Estimates from a network trained on simulations for materials that may not exist (not simulated directly)

With ML-r2SCAN+rVV10, we obtain for CeAgSe2 (R-3m) (remark: without LO-TO splitting) a highest optical phonon frequency at Γ of 174 cm-1.